Machine-learning estimates, not calculations

compound & method & interface separation energy [J m⁻²] \\
\hline
α-W(110)/tetragonal Nb$_4$O$_5$(101) interface & ML-estimated r2SCAN+rVV10 & 3.19 \\